Crystal  Symmetry  System  Theory  Remark  Result
interface of CdS1−xTex (x = 0.3125) with GaSb, strained to AlSb (001)  -  -  ML-HSE06 + SOC  this method failed a lab check  conduction band discontinuity ΔE_c (positive if higher in GaSb) 0.42 eV
CaCu2As2  P4/nmm  -  ML-DFT-r2SCAN  -  modulus of rigidity 29.5 GPa
SrZrO3/LaAl0.5Ga0.5O3 on K0.5Ag0.5Ta0.75Sb0.25O3(001)  -  -  an ML model of a dielectric-dependent hybrid + SOC  this method failed a lab check  valence band discontinuity ΔE_v (positive if higher in SrZrO3) -0.52 eV
RuIn15Ag16  I-4m2  -  ML-r2SCAN+rVV10  -  ΔH_f 0.00 eV/atom
Y12Sc6Cu4O7  I4mm  -  ML-DFT-r2SCAN  -  plasma frequency ω_p 1.95 eV
interface of β-AlInxGa1−xO3 (x = 0.5) with β-(AlxGa1−x)2O3 (x = 0.25), strained to β-Al0.5Ga1.5O3 (001)  -  -  an ML model of a dielectric-dependent hybrid + SOC  this method failed a lab check  valence band discontinuity ΔE_v (positive if higher in β-AlIn0.5Ga0.5O3) 0.10 eV
(11-20)-oriented InTaN surface  P3m1  -  ML-DFT-r2SCAN  -  WF 3.88 eV
ScVO4  Cmcm  Si on V's site  ML-r2SCAN with HSE06 band edges  further charges may be stable  transition level ε(0/-1) measured from the VBM 1.44 eV